Provenance: each value below was estimated by a machine-learned model emulating the named method, and none was calculated or measured. Some random noise has been added.

With exchange and correlation described by estimated r2SCAN meta-GGA, the work of adhesion (energy per area to part the interface into relaxed surfaces, leaving the impurity where the energy is lower) for TaB(101) (CrB type) coated with Au(001), with B at 2.5 atoms per nm² at the boundary (remark: not checked against measurements) is about 2.6 J/m^2.
The estimated r2SCAN meta-GGA value of the interface segregation energy for the AuCu3 (relaxed from COD 9013496)/SiGe(001) interface with Ga on the Si sublattice (remark: an idealized interface) is -0.5 eV.
Density functional theory with estimated r2SCAN meta-GGA puts the interface segregation energy for a single C interstitial at the interface of Ge(001) with an overlayer of SrSi (remark: an idealized interface) at -2.0 eV.
Q: What is the estimated r2SCAN meta-GGA interface segregation energy (lowest-energy interface site minus semiconductor bulk site) for a substitutional B atom at the interface of TiNi2Ga on Si(111) (remark: an idealized interface)? A: 0.0 eV.
The association energy for neutral pair from neutral constituents (energy cost of separating the pair) for Ge on Si's site next to Ni on Si's site in diamond cubic Si (Fd-3m), according to estimated HSE06 hybrid DFT, is -0.1 eV.
For the barium-cobalt pair (Ba(Si)–Co(Ge)) in zinc blende Si0.5Ge0.5 (F-43m, an ordered alloy), the pair binding energy (neutral defects, isolated defects minus complex) expected from estimated HSE06 hybrid DFT is 1.53 eV.
For an extra Fe atom between lattice sites where TiRu meets Si(001) (remark: an idealized interface), the estimated r2SCAN meta-GGA dopant segregation energy (positive if the dopant prefers the semiconductor interior to every interface site) is about -2.4 eV.
The estimated r2SCAN meta-GGA value of the interfacial segregation energy (energy at the preferred interface site, taking the semiconductor interior as zero) for an interstitial O atom at the SiGe(001) face beneath a layer of Sn (remark: an idealized interface) is about -0.6 eV.
Our estimated r2SCAN meta-GGA estimate of the dopant segregation energy for an interstitial F atom in the interfacial region of IrSi/SiGe(001) (remark: an idealized interface) is -0.9 eV.
In estimated r2SCAN meta-GGA, the segregation energy (energy change on moving the dopant from inside the semiconductor to its most stable interface site) associated with an interstitial N atom placed at the a-Y0.9Hf0.1O1.55-on-SiGe3(001) interface (remark: an idealized interface; a learned potential made the glass) is -1.1 eV.
